# Approximate values from a learned model for real and hypothetical materials (not calculations)

| Crystal | Space group | Case | Method | Remark | Result |
|---|---|---|---|---|---|
| Zn3MnVN4 | P-421m, no. 113 | - | ML-DFT-r2SCAN | - | ħω_p 1.56 eV |
| BaCuScTe2Se | Cmcm | N on Se's site, in the growth that favours it most | ML-r²SCAN+rVV10 with HSE06 band edges | further charges may be stable | energy of defect formation with the Fermi level at the gap centre 1.99 eV |